| crystal | space group | system | functional | τ_median of heat-conducting phonons [ps] |
|---|---|---|---|---|
| magnesium chromate | Pnma | 300 K | ML-r2SCAN | 3.66 |
| Cs2Ga2O(AsO4)2 | P-1 | at 300 K | ML-r2SCAN | 4.05 |
| Ra2PCl | R-3m | 300 K | ML-r2SCAN+rVV10 | 11.9 |
| SnMnSr | P4/nmm | 300 K | ML-r2SCAN | 13.2 |
| V2SrBaO7 | Immm | 300 K | ML-r2SCAN | 2.21 |
| Sr3Te2S | P-3m1 | 300 K | ML-r2SCAN+rVV10 | 12.9 |
| Mn7S3Cl3O18 | P-1 | at 300 K | ML-r2SCAN+U | 4.2 |
| SnMnAc2O6 | C2/m | 300 K | ML-r2SCAN+U | 9.1 |
| ZrZnSe3 | P21/m | 300 K | ML-r2SCAN+rVV10 | 17.4 |
| ordered ZnTe0.8S0.2 | R3m | 300 K | ML-r2SCAN+rVV10 | 70 |
| Nd3NiAlS7 | P63 | at 300 K | ML-r2SCAN | 14.6 |
| yttrium trifluoride | Pnma | 300 K | ML-r2SCAN | 4.08 |
| YTbO3 | P63cm | 300 K | ML-r2SCAN | 33.0 |
| V2ZrAgO7 | C2 | 300 K | ML-r2SCAN+U | 0.91 |
| zinc indate | Imma | 300 K | ML-r2SCAN | 37.7 |
| ordered CsMg0.5Cd0.5P | P-4m2 | 300 K | ML-r2SCAN+rVV10 | 15.9 |
| PdRb2Te2 | Immm | 300 K | ML-r2SCAN+rVV10 | 9.5 |
| arsenic oxytrifluoride | Cmcm | 300 K | ML-r2SCAN+rVV10 | 2.93 |
| BaTa2Se11P2 | C2/c | 300 K | ML-r2SCAN | 6.1 |
| La4Sr3Si2Te2Cl2O10 | Pbcm | 300 K | ML-r2SCAN | 7.5 |
| TaPaBaO6 | P-31c | 300 K | ML-r2SCAN | 7.8 |
| Mo2ZnLa2Ba2O12 | R-3 | 300 K | ML-r2SCAN | 6.4 |
| ordered CaZn2Te1.5SeS0.5 | Cm | 300 K | ML-r2SCAN+rVV10 | 11.3 |
| Al3ScSe4 | P63mc | 300 K | ML-r2SCAN+rVV10 | 22.9 |
| Ca3(BO3)As | P63/mmc | at 300 K | ML-r2SCAN | 5.0 |
| GeNbOBr5 | Cm | at 300 K | ML-r2SCAN | 3.59 |
| Sr3Li4ZrGe2Se11 | P-1 | at 300 K | ML-r2SCAN | 7.2 |
| CaB3O5 | P1 | 300 K | ML-r2SCAN | 4.2 |
| V2Fe4CaO12 | P63/mmc | 300 K | ML-r2SCAN+U | 5.7 |
| SrTlIO6 | P312 | 300 K | ML-r2SCAN | 12.9 |
| scheelite-type ZnCaF4 | - | 300 K | ML-r2SCAN | 1.71 |